# Values estimated by a neural network for known or invented materials (not calculations)

Compound & Space group & Theory & Result \\
\hline
ZrTi3In6BN & Cmmm & ML-DFT-r2SCAN & reflectance (650 nm) 55.4 % \\
Ti2NbIr & Fm-3m & ML-DFT-r2SCAN & interband ε2 (2 eV) 29.6 \\